Approximate values from a learned model for possibly hypothetical materials:

Calculations on Gd2Er6PtCl16 in P3m1 with ML-r2SCAN+rVV10 yield a theoretical density of 5.00 g cm⁻³. With ML-r²SCAN, we obtain for La3Mg4Ge4 in P2/m a theoretical density of 5.00 g cm⁻³.